A fitted model's guesses for possibly hypothetical materials (not calculations):

ML-r2SCAN run on Er2CoSi2 (space group C2/m) finished: longitudinal sound velocity = 5.04 km s⁻¹
ML-r2SCAN run on Mn3Co3Te2Se4S2 (space group Pnnm) finished: longitudinal sound velocity = 4.09 km s⁻¹
ML-r2SCAN run on Sc2ZnTe (space group Cmcm) finished: longitudinal sound velocity = 4.86 km s⁻¹
ML-r2SCAN run on SrLa2Zn4Ag4 (space group P-6m2) finished: longitudinal sound velocity = 3.38 km s⁻¹